Machine-learning estimates, not calculations

Al on Hf's site next to P on O's site in monoclinic HfO2 (space group P21/c) was studied in ML-estimated DFT-HSE06 (remark: shallow levels aren't counted), where its (6+/4+) defect level below the bottom of the conduction band equals 4.48 eV.